# Neural-network predictions (not calculations)

compound, symmetry, system, functional, remark, result
orthorhombic MgCdPtO4, Imma, -, ML-r²SCAN, -, mh 1.75 m_0
I4/mmm Bi2O2Se(103) on P-4m2 InGaSb2(112) [zincblende (110)], -, -, ML-r2SCAN+rVV10, this method failed a lab check, ideal work of separation (W_sep) 0.68 J m⁻²
orthorhombic Na3LaSc2Se6, Fmm2, -, ML-r2SCAN+rVV10, -, mh 0.76 m_0
C15H14FNO2, C2, (131) surface, ML-r²SCAN, -, surface energy σ 0.08 J m⁻²